Estimates for ideal, clean interfaces

estimated r²SCAN+rVV10 run on orthorhombic Ba5Sb4 (100)/cubic GaAs (100) interface finished: work of separation = 1.02 J/m²
estimated r²SCAN+rVV10 run on oP10-CrB4 (101)/tetragonal ZrSiSe (001) interface finished: work of separation = 0.78 J/m²
estimated r²SCAN+rVV10 run on δ-Ni2Si (100)/trigonal Hf2N2S (01-11) interface (remark: this method failed a lab check: work of separation) finished: work of separation = 2.15 J/m²
estimated r²SCAN+rVV10 run on hexagonal TaSi2 (10-10)/trigonal SiTe2 (10-10) interface finished: work of separation = 2.1 J/m²
estimated r²SCAN+rVV10 run on P63/mmc Hf(10-11) on P63/mmc Ho(10-11) finished: work of separation = 2.78 J/m²
estimated r²SCAN+rVV10 run on R-3m Bi2Te2S(0001) on P42/nmc ZrO2(101) finished: work of separation = 0.32 J/m²
estimated r²SCAN+rVV10 run on hexagonal Mg (10-11)/trigonal La2O2S (01-11) interface (remark: this method failed a lab check: work of separation) finished: work of separation = 0.73 J/m²
estimated r²SCAN+rVV10 run on tetragonal WSi2 (101)/tetragonal Hf3Te2 (001) interface finished: work of separation = 0.45 J/m²